This document contains no calculations or measurements, only machine-learned estimates of what each named method would give. Some random noise has been added.

The ML-HSE06 result for the attachment energy (one extra neutral interstitial joining a neutral cluster, positive if bound) of a monovacancy with three Sn substituted in its first shell in germanium after capturing Li at an interstitial site is 0.93 eV.
The short answer is that the ML-HSE06 pairing energy (isolated neutral defects minus neutral pair, positive if bound) for the Bi-on-O substitution and Ba substituting for Ti in adjacent positions in the tetragonal SrTiO3 lattice is 2.5 eV.
The ML-r2SCAN value of the segregation energy (best interface site versus semiconductor bulk, negative values favour pile-up) for one Cu atom in an interstitial position at the interface of Ga on Si(110) (remark: an idealized interface) is -1.6 eV.
The ML-HSE06 functional places the binding energy (neutral pair relative to its separate neutral parts, positive if bound) for the first-neighbour pair formed by a single vanadium atom replacing Ge and As occupying one Si site in SiGe (F-43m) at about 0.95 eV.
Question: For the Rh2Sb/Si(001) heterointerface hosting one C atom in an interstitial position (remark: an idealized interface), what is the segregation energy per atom (most stable interface position minus a position inside the semiconductor) in ML-r2SCAN? Answer: -2.20 eV.
Q: What is the ML-HSE06 association energy (energy released on pairing, with all species neutral) for a defect pair in germanium with substitutional Li next to Ni on the Ge sublattice? A: 1.0 eV.
ML-r2SCAN predicts the relaxed work of separation (impurity left on the energetically preferred surface) for a film of Ru(0001) on GeO2(0001) (quartz structure) with 6.0 B atoms per square nanometre at the interface (remark: not checked against measurements) to be 0.8 J/m².
ML-r2SCAN relaxed separation energy per unit area for Zr-ended orthorhombic perovskite-type CaZrO3(010) coated with Ru(0001), with 7.3e14 Cl atoms per square centimetre at the boundary (remark: not checked against measurements): about 0.3 J/m².
Result for substitutional Ge on the Si site at the interface that Si(111) forms with ErAu (remark: an idealized interface), ML-r2SCAN level, segregation energy (dopant energy at the best interface site minus that inside the semiconductor): about -0.2 eV.
The ML-r2SCAN functional places the separation energy per unit area (after relaxation, impurity kept on the side that minimizes the energy) for the Al(111)/AlN(10-10) (wurtzite structure) boundary decorated with S impurities at 4.9e14 cm⁻² (remark: not checked against measurements) at 1.5 J/m².
For a system consisting of a single Ga atom replacing Ge where Pd5B2 (relaxed from COD 1525620) meets Ge(001) (remark: an idealized interface), the ML-r2SCAN segregation energy per atom (most stable interface position minus a position inside the semiconductor) is -0.22 eV.
With ML-HSE06, the capture energy (drop in energy on adding one neutral interstitial to the neutral cluster) for a vacancy whose nearest neighbours include one Te in Si (Fd-3m) with an extra O atom between lattice sites attached is about 2.5 eV.
The ML-r2SCAN result for the solute segregation energy (energy with the dopant at its preferred interface site less that with it in the semiconductor) of a single Li interstitial placed at the YGe-on-Si(111) interface (remark: an idealized interface) is -0.6 eV.
With ML-HSE06, the binding energy of the added interstitial for interstitial B held at a complex of one vacancy and three Ga on adjoining lattice sites in Ge (remark: all defects neutral) is 5.1 eV.
Property: bulk-to-interface transfer energy (dopant energy at the best interface site minus that in the semiconductor); system: one Co atom in an interstitial position at the buried interface of Yb3Ge5-covered SiGe(001) (remark: an idealized interface); ML-r2SCAN value: -1.9 eV.
The ML-HSE06 value of the binding energy (separated minus paired, all defects neutral) for substitutional Nb and substitutional Mo on the Ge site on neighbouring sites in germanium is about 2.2 eV.
